ML estimates for materials that may not exist (not simulated directly)

| Formula | Space group | System | Functional | Work function [eV] |
|---|---|---|---|---|
| Ti<sub>5</sub>MoP<sub>6</sub>(20-3) | C2/m, No. 12 | - | ML-r2SCAN | 4.27 |
| V8MoGa2Ge | Cccm | (101) surface | ML-r2SCAN | 4.08 |
| Mn<sub>2</sub>CuGa<sub>2</sub>(0001) | R-3m, No. 166 | - | ML-r2SCAN | 4.15 |
| CaCu<sub>4</sub>Si<sub>2</sub>(221) | Cmmm, No. 65 | - | ML-r2SCAN | 4.07 |